| Formula | Symmetry | Functional | Remark | Result |
|---|---|---|---|---|
| Ra₃AlSe₂ | P2₁/m | ML-r²SCAN | - | resistivity at 300 K 117 μΩ cm |
| amorphous Ta2O5 on monolayer WS2 | - | ML-r2SCAN with hybrid band edges | a learned potential made the glass; this method failed a lab check | electron barrier 0.65 eV |